Task: estimate the ML-r²SCAN+U result for InNa2AsF6 in P1.
Answer: me* 1.5 m0

Task: estimate the ML-DFT-r2SCAN result for PdS2O7 in P21/c.
Answer: me* 16 m0

Task: estimate the ML-DFT-r2SCAN result for NiCuAs2O7 in P2/c.
Answer: me* 10 m0

Q: What does ML-DFT-r2SCAN give for TcK3S4 in Pmn21?
A: The me* is 5 m0.

Q: What does ML-r²SCAN+rVV10 give for VPH2O6 in Fddd?
A: The me* is 5 m0.

Task: estimate the ML-DFT-r2SCAN result for Rb2Sr3Li2Si3SnO13 in P1.
Answer: me* 0.5 m0

Q: What does ML-r²SCAN+U give for V3MgAl4O12 in P-1?
A: The me* is 9 m0.

Task: estimate the ML-r²SCAN+rVV10 result for H30C31S3N2O6 in P21.
Answer: me* 14 m0